ML-r2SCAN gives orthorhombic intermetallic LaNiAl4 (Pmma, orthorhombic) an imaginary part of the interband dielectric function at 2 eV of 26.9.
ML-r2SCAN gives tetragonal Sr2Au4ZnSi3 (strontium gold zinc silicide) (P-4m2, tetragonal) an imaginary part of the interband dielectric function at 2 eV of 16.7.
ML-r2SCAN gives orthorhombic Cu2Zn3O4 (copper zinc oxide) (Pmc21, orthorhombic) an imaginary part of the interband dielectric function at 2 eV of 1.59.
ML-r2SCAN gives tetragonal intermetallic MgAu5Al2 (I4/mmm, tetragonal) an imaginary part of the interband dielectric function at 2 eV of 18.2.
ML-r2SCAN predicts that tetragonal intermetallic BaPd2SnAl (P4/nmm, tetragonal) has an imaginary part of the interband dielectric function at 2 eV of 10.2.
ML-r2SCAN predicts that tetragonal intermetallic BaCoIn6 (P4/mmm, tetragonal) has an imaginary part of the interband dielectric function at 2 eV of 25.1.
ML-r2SCAN predicts that Zr3VGe3Se2 (Pnma) has an imaginary part of the interband dielectric function at 2 eV of 17.4.
ML-r2SCAN predicts that orthorhombic intermetallic Zr6NbCu5 (Cmmm, orthorhombic) has an imaginary part of the interband dielectric function at 2 eV of 17.9.